Values estimated by a neural network for real and hypothetical materials (not calculations)

1. disodium dichromate (Na2Cr2O7) (space group P-1, triclinic): ML-r²SCAN+U, with HSE06's ε∞ static relative permittivity 7.1
2. BaYMnO4 (space group Pnma): ML-HSE06 hybrid DFT estimated E_gap 2.83 eV
3. Tc3Si/SiO2 interface: ML-r2SCAN meta-GGA (remark: a learned potential made the glass; this method failed a lab check) effective work function 4.27 eV
4. Ti5Sn intermetallic (space group Cmcm, orthorhombic): ML-HSE06 hybrid DFT estimated E_gap 0.00 eV
5. Hf0.8Ti0.2O1.22N0.52 in contact with Ge: ML-r²SCAN with hybrid band edges (remark: a learned potential made the glass; this method failed a lab check) CBO (insulator relative to the semiconductor) 1.52 eV
6. bilayer TiBr(OH): ML-r²SCAN+rVV10 (remark: this method failed a lab check) energy per unit area required to separate the layers 0.286 J/m2
7. sodium lanthanum gallium sulfide NaLaGa4S8 (space group Fddd, orthorhombic), Mg-on-Na substitution (Mg_Na): ML-HSE06 hybrid DFT (remark: further charges may be stable) ε(+/0) − Ev 3.07 eV
8. Mg3CaSb4S6O4 (space group C2/m, monoclinic): ML-r2SCAN meta-GGA optical dielectric constant 8.0
9. sodium calcium arsenide NaCaAs (space group P-62m, hexagonal), (10-10) face: ML-r2SCAN meta-GGA specific surface energy 0.77 J/m2
10. Y9Ti2HC16 (space group P-3m1, trigonal): ML-DFT (PBEsol) electrical resistivity at 300 K 61 uOhm cm
11. beryllium indium aluminum telluride BeInAlTe4 (space group I-4, tetragonal), (100) face: ML-r²SCAN+rVV10 VBM depth below vacuum 5.49 eV
12. silicon(IV) selenide (SiSe2) (space group P21/c, monoclinic), Mg-on-Si substitution (Mg_Si), in the growth regime where the defect forms most readily: ML-r²SCAN+rVV10 with HSE06 band edges (remark: further charges may be stable) formation energy ΔEf with the Fermi level at the center of the bandgap 1.30 eV
13. crystalline Ru3Zr on amorphous Al2O3 with 4.5 O/nm² between them: ML-r2SCAN meta-GGA (remark: a learned potential made the glass; this method failed a lab check) effective work function 4.51 eV
14. TiN(001) bonded to MoB2(01−12) (rhombohedral MoB2 structure): ML-r²SCAN+rVV10 (remark: this method failed a lab check) reversible work per unit area to separate the interface into two free surfaces 2.34 J/m2
15. crystalline Mn3WC4/Al2O3 interface: ML-r2SCAN meta-GGA (remark: a learned potential made the glass; this method failed a lab check) effective work function 4.46 eV
16. NiRaC4O10 (space group P43212, tetragonal): ML-r²SCAN+U electron effective mass 18.4 m_0
17. Cu(100) deposited on SiO2(101) (P43212): ML-r²SCAN+rVV10 (remark: this method failed a lab check) work per unit area to separate the interface into two free surfaces 1.91 J/m2
18. amorphous Si-Al-Hf-O (cation ratio Si:Al:Hf = 48:36:16): ML-r2SCAN meta-GGA (remark: a learned potential made the glass) static dielectric constant ε0 6.81
19. amorphous Hf45Zr27Ta17Si11 oxide: ML-r²SCAN+rVV10 (remark: a learned potential made the glass) mass density 7.35 g/cm3
20. amorphous Hf-Nb-Ta-O (cation ratio Hf:Nb:Ta = 62:28:10): ML-r2SCAN meta-GGA (remark: a learned potential made the glass) static dielectric constant ε0 19.9
21. barium indium oxide Ba3In4O9 (space group R32, rhombohedral): ML-r2SCAN meta-GGA compression modulus 120 GPa
22. amorphous Si53K30P14Na3 oxide: ML-r²SCAN+rVV10 (remark: a learned potential made the glass) mass density 2.29 g/cm3
23. rubidium sodium tantalum oxide RbNaTa2O6 (space group P4/mmm, tetragonal), neutral O vacancy (V_O), O-rich conditions: ML-r2SCAN meta-GGA defect formation enthalpy ΔHf 5.69 eV
24. palladium arsenide Pd3As (space group I4/mmm, tetragonal): ML-DFT (PBEsol) estimated E_gap 0.00 eV
25. SnGaSeS (space group P3m1, trigonal): ML-r2SCAN meta-GGA estimated E_gap 0.00 eV
26. calcium copper oxide CaCu2O3 (space group Pn-3, cubic): ML-r2SCAN meta-GGA mean linear CTE at 300 K 10.0 ppm/°C
27. Mg(10-10) deposited on NbSi2(10-10), fit 3: ML-r²SCAN+rVV10 (remark: this method failed a lab check) work per unit area to separate the interface into two free surfaces 2.25 J/m2
28. iridium arsenide IrAs4 (space group P3121, trigonal): ML-r2SCAN meta-GGA (remark: without LO-TO splitting) highest-frequency Γ mode without LO–TO splitting 266 cm^-1
29. Er2SrTeO3 (space group Pbcn, orthorhombic), temperature: 300: ML-r²SCAN+rVV10 r2SCAN-BTE orientationally averaged lattice thermal conductivity at 300 K in the isotopically pure limit 4.1 W/m-K
30. crystalline W3ZrC4/Al2O3 interface: ML-r2SCAN meta-GGA (remark: a learned potential made the glass; this method failed a lab check) effective work function 3.97 eV
31. amorphous Ta53Ti35Ga12 oxide: ML-r²SCAN+rVV10 (remark: a learned potential made the glass) energy of formation from the elements -3.01 eV per atom
32. β-Ga2O3(001)/Ir2Si interface: ML-r2SCAN meta-GGA specific interface energy γi 1.23 J/m2